Estimates, from a fitted model

Columns: ML-estimated heat of formation [eV per atom]; ML-estimated melting temperature [kelvins]; ML-estimated coefficient of thermal conductivity [W/(m K)]; ML-estimated Debye temperature θ_D [K]
NaNiCl₃ (Pnma) = -1.44 817 1.40 234
RbH₂Na = -0.26 728 2.45 276
Ir₄Nd = -0.40 2276 11.6 224
ZrRu₃ (Pm3̄m) = -0.30 2265 37.3 393
Ti₄Mg = 0.03 1523 13.4 406
CaNi₅ = -0.14 1591 46.6 411
Ag7AsO6 = -0.53 1010 1.04 200
CoEr₂O₄ (Fd3̄m) = -3.16 2230 3.65 399
TlCdNi₂I₇ = -0.46 767 0.55 117
K₂CdCl₄ = -1.91 818 1.17 197
CeBrO = -3.29 1798 2.46 254
CdH₂C = 0.10 494 3.15 234
CoSbO₄ = -1.46 1657 16.5 571
SmInGe (Pnma) = -0.69 1401 11.6 249
Mg₂LuH₇ (P4₁2₁2) = -0.39 1077 3.63 519
VRh₂ (Immm) = -0.31 1846 27.2 428
Sr3Ga2Te2I6Cl2 = -1.51 889 0.495 144
NbP3Br20 = -0.52 379 0.73 118
Ga1.04Fe0.96O3 = -1.96 1718 9.7 580
MgZr₃F₁₄ = -3.99 1162 3.04 439
KH₂ = -0.25 704 4.66 323
Rb2NaBiCl6 (Fm-3m) = -1.73 859 0.52 180
Li₂Ga₄TlCoPd₄ = -0.52 1031 27.8 260
BiSeCl = -0.67 804 0.98 149